At the ML model of the study of a defect (r²SCAN, against HSE06's band edges) level, a platinum dopant on a gallium site (Pt$_{Ga}$) in ordered In$_{0.25}$Ga$_{0.75}$P [P$\bar{4}$3m] (remark: further charges may be stable) shows a defect formation energy for a midgap Fermi level, minimized over the allowed atomic chemical potentials of 2.37 eV.
At the ML model of a dielectric-dependent hybrid+SOC level, the LaLuO$_{3}$/PbSnO$_{3}$ interface grown on Ba$_{0.5}$Pb$_{0.5}$HfO$_{3}$(001) (remark: this method failed a lab check) shows a ΔE$_{c}$ (PbSnO$_{3}$ relative to LaLuO$_{3}$) of -3.50 eV.
At the ML-r²SCAN+rVV10 with HSE06 band edges level, the In(110)/BiFeO$_{3}$(11$\bar{2}$0) contact (remark: this method failed a lab check) shows a Schottky barrier to the conduction band of 0.95 eV.
At the ML-HSE06+SOC level, the Si$_{0.34375}$Ge$_{0.65625}$/Si$_{0.75}$Ge$_{0.25}$ interface grown on Sn$_{0.5}$Ge$_{0.5}$(001) (remark: this method failed a lab check) shows a ΔE$_{v}$ (Si$_{0.34375}$Ge$_{0.65625}$ relative to Si$_{0.75}$Ge$_{0.25}$) of 0.17 eV.
According to ML-r2SCAN, a ScIn$_{3}$/GaN(0001) Schottky contact has an energy per unit interface area of 0.41 J m⁻².
At the ML-r2SCAN level, strontium metaniobate [P$\bar{1}$] shows a bulk modulus K of 97 GPa.
According to ML-r2SCAN, BaBi$_{2}$PbO$_{6}$ [R3] (remark: without LO-TO splitting) has a highest Γ-point phonon frequency of 563 1/cm.
At the ML-r2SCAN level, the (001) surface of Gd2Ni17 [Pmmm] shows a workfunction of 4.15 eV.
According to ML-r²SCAN+rVV10, GeSbAlS$_{4}$ [P2$_{1}$] (remark: without LO-TO splitting) has a highest Γ-point phonon frequency of 469 1/cm.
At the ML-r²SCAN+rVV10 level, glassy PbO-HfO$_{2}$-ZnO (molar ratio 61:24:15) (remark: a learned potential made the glass) shows a Young's modulus of 47.0 GPa.
According to ML-r2SCAN, Cs$_{2}$Ga$_{2}$O(BO$_{3}$)$_{2}$ [P2$_{1}$/c] has an estimated energy gap of 4.58 eV.
At the ML-r2SCAN level, a (0001) slab of Au$_{2}$InBi [R$\bar{3}$m] shows a workfunction of 4.19 eV.